Output of a DFT surrogate for real and hypothetical materials (not first-principles results):

Calculations on Ba2MgCu3 (10-11) [R-3m] with ML-r2SCAN meta-GGA yield an electron work function of 2.11 eV. With an ML model of a learned potential, we obtain for amorphous Ge16Se28S41Te15 a mass density (ρ) of 3.56 g/cc.